# A fitted model's guesses for real and hypothetical materials

Calculations on melt-quenched amorphous Y2O3-Al2O3-SiO2 (37.4 mol% SiO2 and 23.6 mol% Al2O3, balance Y2O3) with ML-r²SCAN (remark: a learned potential made the glass) yield an estimated gap with tail states of 4.44 eV.